- Ca3Ag3Sn2Se8 [R3m]: ML-r2SCAN+rVV10 electrical resistivity times electron mean free path (ρ·λ) for transport along the best axis 46 ×10⁻¹⁶ Ω m²